Q: What does ML-DFT-r2SCAN give for BiCdSe₂Br (space group C2/m, No. 12) (at 300 K)?
A: The median mean free path Λ of thermal energy carriers is 9.3 nm.

Q: What does ML-r2SCAN+rVV10 give for SbAs3Se9 (space group Cc)?
A: The estimated direct gap Eg,dir with spin-orbit coupling included is 1.23 eV.